All values below are estimates from a machine-learned model of what the named method would give, not calculations or measurements. Some random noise has been added.

Density functional theory with estimated r2SCAN meta-GGA puts the film-substrate work of separation (including relaxation, with the impurity remaining on the surface where it is more stable) for Au(111) in contact with Y2SiO5(-111) across an interface containing 4.0e14 O atoms per square centimetre (remark: not checked against measurements) at 0.78 J/m².
With exchange and correlation described by estimated HSE06 hybrid DFT, the binding energy of the complex (> 0 is attractive) for neutral pair from neutral constituents for the O-Sc pair (O_N–Sc_i) in wurtzite GaN is 0.7 eV.
Within the estimated r²SCAN+rVV10 approximation, the relaxed adhesion energy (work per area to split the interface, minimized over which surface keeps the impurity) for Co(0001) on tetragonal zirconia-structured ZrO2(001) with 3.9e14 S atoms per square centimetre trapped beneath the film (remark: this method failed a lab check: a work of adhesion's change between two substrates) takes the value 0.4 J/m².
With estimated r2SCAN meta-GGA, the best-site segregation energy for Mg at a site normally held by Si at the interface that Si(110) forms with PtTe2 (remark: an idealized interface) is about -3.0 eV.
Result for P on O's site next to Sb on O's site in rutile GeO2 (P42/mnm), estimated HSE06 hybrid DFT level, binding energy for neutral defects (isolated defects minus complex): about 0.7 eV.
The estimated r2SCAN meta-GGA result for the solute segregation energy (energy with the dopant at its preferred interface site less that with it in the semiconductor) of Os on Si(100) with a single B atom replacing Si at the interface (remark: an idealized interface) is -0.4 eV.
Q: What is the estimated r2SCAN meta-GGA dopant segregation energy (best interface site relative to the semiconductor interior, negative if the interface is preferred) for Mg substituting for Ge in the interfacial region of TiPt3 (relaxed from COD 1539263)/Ge(100) (remark: an idealized interface)? A: about -0.9 eV.
Method: estimated r²SCAN+rVV10; property: relaxed separation energy per unit area; structure: Sc2O3(110) covered first with 8.8 atoms of F per square nanometre and then with Sb(0001) (remark: this method failed a lab check: a work of adhesion's change between two substrates); value: 1.3 J/m².
In this work, the interfacial work of separation for Pt(111)/Nb2O5(111) with 13.9 atoms of F per square nanometre between film and substrate (remark: this method failed a lab check: a work of adhesion's change between two substrates) at the estimated r²SCAN+rVV10 level is 1.03 J/m².
